Learned estimates of DFT results (not simulated directly)

[ML-DD-RSH-CAM] monoclinic Ra2SiTe2Se2 (P2_1/m), Te vacancy (remark: further charges may be stable): (0/1+) donor level above the valence band = 0.98 eV
[ML-HSE] Al4B6O15 (R3), interstitial O (remark: further charges may be stable): (0/1+) donor level above the valence band = 0.44 eV
[ML-DD-RSH-CAM] trigonal ZnS (P3m1), Er atom occupying a Zn lattice site (remark: further charges may be stable; 4f levels left out): (0/1+) donor level above the valence band = 3.99 eV
[ML-HSE] hexagonal AlN (P6_3mc), Co atom occupying an Al lattice site (remark: further charges may be stable): (0/1+) donor level above the valence band = 0.66 eV
[ML-r²SCAN+rVV10 with HSE06 band edges] Sr4SbPO (I4mm), Cl on O's site (remark: further charges may be stable): (0/1+) donor level above the valence band = 1.76 eV
[ML-HSE] Ga2SiN3 (Pmc21), Si vacancy (remark: further charges may be stable): (0/1+) donor level above the valence band = 1.13 eV
[ML-HSE] cubic Cu3TaSe4 (P-43m), Ni atom occupying a Cu lattice site (remark: further charges may be stable): (0/1+) donor level above the valence band = 0.37 eV
[ML-r²SCAN with HSE06 band edges] rhombohedral Cd(HF)(VF6)2 (R3), H vacancy (remark: further charges may be stable): (0/1+) donor level above the valence band = 1.27 eV
[ML-r²SCAN with HSE06 band edges] monoclinic CdSiAs2 (C2/c), Si-on-Cd antisite defect (remark: further charges may be stable): (0/1+) donor level above the valence band = 0.80 eV
[ML-r²SCAN+rVV10 with HSE06 band edges] monoclinic In2MoO4(TeO3)2 (P2_1/c), Cl atom occupying an O lattice site (remark: further charges may be stable): (0/1+) donor level above the valence band = 2.87 eV
[ML-r²SCAN+rVV10 with HSE06 band edges] AgCd2InS4 (I-42m), Y on Cd's site (remark: further charges may be stable): (0/1+) donor level above the valence band = 1.73 eV
[ML-HSE] rhombohedral PbHgBr2 (R-3m), Ti atom occupying a Pb lattice site (remark: further charges may be stable): (0/1+) donor level above the valence band = 0.97 eV
[ML-r²SCAN with HSE06 band edges] orthorhombic BeSnAsP (I2_12_12_1), Sb atom occupying a Sn lattice site (remark: further charges may be stable): (0/1+) donor level above the valence band = 1.00 eV
[ML-DD-RSH-CAM] monoclinic CuAuVO5 (C2/m), Mo atom occupying a vanadium lattice site (remark: further charges may be stable): (0/1+) donor level above the valence band = 2.65 eV
[ML-r²SCAN+rVV10 with HSE06 band edges] HgZnSn2P4 (I-4), Si on Zn's site (remark: further charges may be stable): (0/1+) donor level above the valence band = 1.01 eV
[ML-HSE] monoclinic HfTiO4 (P2/c), native Hf interstitial (remark: further charges may be stable): (0/1+) donor level above the valence band = 4.26 eV
[ML-r²SCAN with HSE06 band edges] triclinic PtSi3P2 (P1), S atom occupying a P lattice site (remark: further charges may be stable): (0/1+) donor level above the valence band = 0.97 eV
[ML-HSE] trigonal Li3LaP2 (P-3m1), P vacancy (remark: further charges may be stable): (0/1+) donor level above the valence band = 0.88 eV
[ML-HSE] orthorhombic GeAsS (Pnna), Cl atom occupying a S lattice site (remark: further charges may be stable): (0/1+) donor level above the valence band = 1.77 eV
[ML-r²SCAN with HSE06 band edges] triclinic Mg4Cd2Te3PSe2 (P-1), Cd-on-Te antisite defect (remark: further charges may be stable): (0/1+) donor level above the valence band = 1.11 eV
[ML-r²SCAN with HSE06 band edges] monoclinic Ca(SCN)2 (C2/c), O atom occupying a N lattice site (remark: further charges may be stable): (0/1+) donor level above the valence band = 2.35 eV
[ML-DD-RSH-CAM] orthorhombic ZrSnSiO6 (Pmna), O vacancy (remark: further charges may be stable): (0/1+) donor level above the valence band = 4.03 eV
[ML-r²SCAN+rVV10 with HSE06 band edges] Si7H10Al3FNO12P3 (P-1), H vacancy (remark: further charges may be stable): (0/1+) donor level above the valence band = 1.84 eV
[ML-HSE] cubic NaBaNdWO6 (F-43m), O vacancy (remark: further charges may be stable; 4f levels left out): (0/1+) donor level above the valence band = 3.97 eV